Surrogate-model predictions

ruthenium dioxide (100) (P42/mnm) deposited on Pd7Se2(001) (P21/c) by ML-r2SCAN+rVV10 → work of separation W_sep 1.3 J/m2
zirconium(0001) bonded to beryllium aluminate (100) by ML-r2SCAN+rVV10 (remark: this method failed a lab check: a work of adhesion's change between two substrates) → work of separation W_sep 2.3 J/m2
SrSn(010) (Cmcm) deposited on cesium oxide (0001) (R-3m) by ML-r2SCAN+rVV10 (remark: this method failed a lab check: work of separation) → work of separation W_sep 0.2 J/m2
I4/mmm In(101) on P42/mnm IrO2(100) by ML-r2SCAN+rVV10 → work of separation W_sep 2.2 J/m2
lanthanum scandate (001) (Pnma) deposited on InGaAs2(100) (P-4m2) [zincblende (110)] by ML-r2SCAN+rVV10 → work of separation W_sep 1.4 J/m2
tantalum disulfide (0001) (P63/mmc) deposited on barium aluminate (0001) (P6322) by ML-r2SCAN+rVV10 (remark: this method failed a lab check: work of separation) → work of separation W_sep 0.5 J/m2
niobium arsenide (001) (I41md) deposited on dinickel silicide (101) (Pnma) by ML-r2SCAN+rVV10 → work of separation W_sep 4.5 J/m2
P63/mmc BaNiO3(11-20) on Immm Li2PdO2(001) by ML-r2SCAN+rVV10 → work of separation W_sep 0.8 J/m2
trimolybdenum silicide (100) (Pm-3n) deposited on magnesium cyanamide (01-12) (R-3m) by ML-r2SCAN+rVV10 (remark: this method failed a lab check: work of separation) → work of separation W_sep 1.2 J/m2
I41md TaP(103) on Pm-3n Nb3Au(110) by ML-r2SCAN+rVV10 → work of separation W_sep 4.1 J/m2
lead(100) (Fm-3m) deposited on cadmium bromide (0001) (P63mc) [4H polytype] by ML-r2SCAN+rVV10 (remark: this method failed a lab check: work of separation) → work of separation W_sep 0.3 J/m2
In(101) on B-ended ScB2(0001) (aluminium diboride structure) by ML-r2SCAN+rVV10 (remark: this method has passed no lab check, and failed one on pairs that react) → work of separation W_sep 2.4 J/m2
tantalum hemicarbide (01-11) (P-3m1) deposited on sodium(110) (Im-3m) by ML-r2SCAN+rVV10 → work of separation W_sep 1.4 J/m2
Zr(0001) on Zr-ended SrZrO3(101) (orthorhombic perovskite structure) by ML-r2SCAN+rVV10 (remark: this method failed a lab check: a work of adhesion's change between two substrates) → work of separation W_sep 2 J/m2
neodymium(0001) (P63/mmc) deposited on Ca3GeO(110) (Imma) by ML-r2SCAN+rVV10 (remark: this method failed a lab check: work of separation) → work of separation W_sep 1.5 J/m2
silver(111) bonded to rutile-structured germanium dioxide (100) by ML-r2SCAN+rVV10 (remark: this method failed a lab check: a work of adhesion's change between two substrates) → work of separation W_sep 0.6 J/m2